Output of a DFT surrogate for possibly hypothetical materials.

Within ML-r2SCAN, orthorhombic Sr2Ge5Al4 (space group Fmmm) is found to have a reflectance (450 nm) of 56.2 %. triclinic C28H22Cl2N2 (space group P-1) was studied in ML-r2SCAN+rVV10 shifted to the HSE06 gap, where its predicted onset above band gap equals 0.059 eV.